compound  functional  remark  effective work function [eV]
crystalline Zr3HfN4 on amorphous Al2O3  ML-r2SCAN  a learned potential made the glass; this method failed a lab check  4.02
Cu3Lu on amorphous Al2O3 with 2 O/nm² between them  ML-r2SCAN  a learned potential made the glass; this method failed a lab check  3.77
crystalline NbYN2 on amorphous Al2O3  ML-r2SCAN  a learned potential made the glass; this method failed a lab check  3.27
crystalline TiZrN2 on amorphous Al2O3  ML-r2SCAN  a learned potential made the glass; this method failed a lab check  3.21
interface between crystalline HfTaC2 and a-Al2O3, interfacial oxygen 2 nm⁻²  ML-r2SCAN  a learned potential made the glass; this method failed a lab check  5.27
interface between NiPt and a-ZrO2  ML-r2SCAN  a learned potential made the glass; this method failed a lab check  4.83
interface between crystalline Ni3W and a-HfO2  ML-r2SCAN  a learned potential made the glass; this method failed a lab check  4.30
interface between largely disordered PtTi and a-HfO2, interfacial oxygen 7 nm⁻²  ML-r2SCAN  a learned potential made the glass; this method failed a lab check  4.30
interface between Hf3Si and a-HfO2  ML-r2SCAN  a learned potential made the glass; this method failed a lab check  3.50
crystalline IrN on amorphous ZrO2  ML-r2SCAN  a learned potential made the glass; this method failed a lab check  4.56
interface between crystalline Ta3WC4 and a-ZrO2  ML-r2SCAN  a learned potential made the glass; this method failed a lab check  3.94
interface between Tc and a-HfO2, interfacial oxygen 2 nm⁻²  ML-r2SCAN  a learned potential made the glass; this method failed a lab check  4.31